Surrogate-model predictions

formula & symmetry & system & functional & remark & (2+/0) defect level above the top of the valence band [eV] \\
\hline
Si2N2O & Cmc2_1, orthorhombic & Te_N–Sb_Si complex & surrogate hybrid DFT (HSE06) & shallow levels aren't counted & 2.72 \\